A fitted model's guesses for known or invented materials (not simulated directly):

Calculations on Bi12 Ge2 S21 Sn1 (space group Cmmm, No. 65) with ML-r2SCAN+rVV10 yield a κL (avg., isotopically pure, 300 K, r2SCAN-BTE) of 0.8 W/(m K).